tetragonal BaSr4Mg in P4/mmm
functional: ML-DFT (r2SCAN)
resistivity times mean free path: 37.3 ×10⁻¹⁶ Ω m²

trigonal Sr3SeTe2 in P-3m1, point defect N_{Te}
functional: ML-r2SCAN with HSE06 band edges
remark: further charges may be stable
transition level below conduction band (0/-1): 1.44 eV